Surrogate-model predictions

formula; method; remark; work of separation W_sep [J/m²]
hexagonal AuSn(101̄0) on cubic VN(100); ML-estimated r²SCAN+rVV10; -; 0.96
P41212 SiO2(101) on R-3 CaPtF6(01-12); ML-estimated r²SCAN+rVV10; -; 1.74
orthorhombic Pt₂Ge₃(100) on chalcopyrite AgAlTe₂(101); ML-estimated r²SCAN+rVV10; this method failed a lab check: work of separation; 1.25
R-3c TeO3(01-12) on P4/mmm K2PdCl4(001); ML-estimated r²SCAN+rVV10; -; 0.57
tetragonal TiAl(001) on tetragonal AgAlS₂(101); ML-estimated r²SCAN+rVV10; this method failed a lab check: work of separation; 3.05
tetragonal AlGaAs₂(100) [zincblende (110)] on tetragonal InGaAs₂(100) [zincblende (110)]; ML-estimated r²SCAN+rVV10; -; 1.71
C15 HfMo₂(110) on α-Pa(110); ML-estimated r²SCAN+rVV10; -; 4.22
cubic PtAl(100) on rock-salt ThSe(100); ML-estimated r²SCAN+rVV10; -; 1.94
cubic GaP(110) on half-Heusler YNiSb(110); ML-estimated r²SCAN+rVV10; -; 1.48
bcc Mo(100) on PbFCl-type BaHBr(001); ML-estimated r²SCAN+rVV10; this method failed a lab check: work of separation; 0.83
orthorhombic Ni₂Ge(100) on tetragonal VNi₃(101); ML-estimated r²SCAN+rVV10; -; 4.57
cubic RbCaF₃(100) on cubic NaF(100); ML-estimated r²SCAN+rVV10; -; 0.84
monoclinic ScNbO₄(010) on orthorhombic CaSO₄(010); ML-estimated r²SCAN+rVV10; -; 0.8
orthorhombic NiSi(001) on tetragonal RuIn₃(001); ML-estimated r²SCAN+rVV10; this method failed a lab check: work of separation; 2.42
AlF₃(101̄0)–Pt(111) interface; ML-estimated r²SCAN+rVV10; this method failed a lab check: a work of adhesion's change between two substrates; 0.28
L10 NbIr(101) on tetragonal Sn(101); ML-estimated r²SCAN+rVV10; -; 2.96
tetragonal Ga₂AsP(112) [zincblende (110)] on monoclinic XeF₄(102̄); ML-estimated r²SCAN+rVV10; -; 1.92
ZrC(001)–Ir(001) interface; ML-estimated r²SCAN+rVV10; this method has passed no lab check, and failed one on pairs that react; 3.85
monoclinic ScNbO₄(111̄) on monoclinic Y₂Si₂O₇(010); ML-estimated r²SCAN+rVV10; -; 1.48
cubic CoSi(111) on cubic SrF₂(111); ML-estimated r²SCAN+rVV10; this method failed a lab check: work of separation; 0.55
cubic Pd₃Sn(110) on cubic CdS(100); ML-estimated r²SCAN+rVV10; this method failed a lab check: work of separation; 1.62
P6/mmm SrAg5(0001) on Im-3m Li(111); ML-estimated r²SCAN+rVV10; -; 1.66
hexagonal LiPd(101̄0) on hexagonal NbN(101̄1); ML-estimated r²SCAN+rVV10; -; 3.36
chalcopyrite ZnSnSb₂(100) on hexagonal BeO(112̄0); ML-estimated r²SCAN+rVV10; -; 0.23
orthorhombic Rh₂O₃(100) on hexagonal GaN(112̄0); ML-estimated r²SCAN+rVV10; -; 3.22
post-perovskite CaPtO₃(010) on rhombohedral BaTiF₆(011̄2); ML-estimated r²SCAN+rVV10; -; 1.32
Sr-ended SrVO₃(001)–Mo(110) interface; ML-estimated r²SCAN+rVV10; this method has passed no lab check, and failed one on pairs that react; 1.19
ZrSi(111)–Ba(110) interface; ML-estimated r²SCAN+rVV10; this method has passed no lab check, and failed one on pairs that react; 1.53
Cmcm HfGe2(001) on P63/mmc LaSeF(10-10); ML-estimated r²SCAN+rVV10; this method failed a lab check: work of separation; 0.68
C15 NdMg₂(111) on rhombohedral Sr₃P₂O₈(0001); ML-estimated r²SCAN+rVV10; this method failed a lab check: work of separation; 0.75
I4/m Ti5Te4(100) on Fm-3m Th(100); ML-estimated r²SCAN+rVV10; -; 1.31
orthorhombic TiSi(210) on AuCu3-type TmIn₃(110); ML-estimated r²SCAN+rVV10; -; 1.88